Estimates from a network trained on simulations

ML-r2SCAN run on Ta3LiO8(10-1) surface (P21/m, monoclinic) finished: ionization energy = 8.09 eV